Estimates, from a fitted model

For each compound: ML-estimated thermal expansion coefficient α [10⁻⁶ K⁻¹]; ML-estimated Debye temperature [K]; ML-estimated formation enthalpy [eV/atom]; ML-estimated shear modulus G [GPa]; ML-estimated average atomic volume [Å³]
GdOsW is 6.5 243 -0.15 67 18.9
BaRuSe3 is 15.6 198 -1.1 20.7 24
Ba4ErO10Yb3 is 10.6 333 -3.5 52 16.7
F is 44.1 157 -0.22 3.52 15.2
Zr0.07Nb0.93 is 7.7 258 -0.03 32.2 18.4
Ba3NiI8 is 28.7 120 -1.6 8.2 40
Tl6Co(TeO5)2 is 16.9 190 -1.0 20.5 16.9
IrAu2 is 10.2 223 0.21 60 15.8